Surrogate-model predictions

At the estimated HSE06 level, a complex of Li on the Al site and N on the O site in α-Al2O3 shows a binding energy for Li_Al(-2) + N_O(0) → Li_Al–N_O(-2) of 0.11 eV.
According to surrogate HSE06, one Ga atom in place of a host Ge atom immediately neighbouring the Ni-on-Ge substitution in diamond-cubic Ge has a binding energy (positive if they attract) (between neutral defects) of 0.24 eV.